ML-DFT-r2SCAN predicts that Mg1 Ni2 Sc2 [P4/mbm] has a longitudinal sound speed of 5.2 km/s.
ML-DFT-r2SCAN gives Ba4 Pd2 Ta3 [C2/m] a resistivity times mean free path along worst axis of 75 ×10⁻¹⁶ Ω m².
ML-r²SCAN+rVV10 predicts that amorphous aluminum gallium oxynitride (Al0.76Ga0.24O0.704N0.531) (remark: a learned potential made the glass) has a mean coordination of the cations of 4.3.
ML-DFT-r2SCAN gives Am3I2ClO3 [P4/nmm] an elastic constant (C12) of 36 GPa.
ML-DFT-r2SCAN predicts that Li2 S2 Se2 Si1 Zn1 [Fmm2] (for T = 300 K) has a median lifetime (heat carriers) of 35 ps.
ML-DFT-r2SCAN predicts that the (001) face of N3 Sc1 W1 [P2_1/m] has an estimated gap at face of 1.7 eV.
ML-DFT-r2SCAN predicts that Au3 P3 Rb3 Sr2 V2 [P-1] has a volume of 29 Å³/atom.
ML-DFT-r2SCAN gives N1 Ni4 Sb1 Si1 [Cmcm] a mean interband ε2 from 800 to 2500 nm of 35.
ML-DFT-r2SCAN predicts that Pt1 Sr3 Te4 [R-3m] has a plasmonic quality −ε1/ε2 at 633 nm of 0.0.
ML-DFT-PBEsol predicts that Zr2TiInN [P4/mmm] has a states at Fermi level of 0.51 per eV per atom.
ML-DFT-PBEsol predicts that Pd9Ga [P21/m] has a net magnetic moment of 0.00 μB/atom.
ML-DFT-r2SCAN gives Au4 P10 Sn1 [R3m] a width of hyperbolic range of 0.00 eV.